Machine-learning estimates, not calculations

ML-estimated DFT-HSE06 gives interstitial As (As_i) diffusion in HfO2 (hafnia) [Pca21] (polar orthorhombic, charge state +3) a migration barrier of 2.24 eV.
surrogate DFT-HSE06 gives interstitial Zr (Zr_i) diffusion in Si2N2O (disilicon dinitride oxide) [Cmc21] (orthorhombic, charge state 0) a migration barrier of 1.03 eV.
ML-estimated DFT-r2SCAN predicts that interstitial Sc (Sc_i) diffusion in Si3N4 (silicon nitride) [P63/m] (β-phase, charge state +3) has a migration barrier of 0.36 eV.
estimated DFT-r2SCAN predicts that interstitial C (C_i) diffusion in Al2O3 (aluminum oxide) [R-3c] (corundum, charge state 0) has a migration barrier of 2.48 eV.